Machine-learning estimates, not calculations

According to ML-predicted r2SCAN+rVV10, C15 YRh2(111) on an orthorhombic Pd3S(001) substrate has a work of separation of 3.76 J/m^2.
At the ML-predicted r2SCAN+rVV10 level, P213 PdGa(110) on Pnma Cr3C2(100) shows a work of separation of 3.29 J/m^2.
At the ML-predicted r2SCAN+rVV10 level, cubic GaSb(100) on a TiO2(100) (P4_2/mnm) substrate shows a work of separation of 0.44 J/m^2.
At the ML-predicted r2SCAN+rVV10 level, hexagonal Sr(10-10) on a monoclinic ZrO2(11-1) substrate (remark: this method failed a lab check: work of separation) shows a work of separation of 1.11 J/m^2.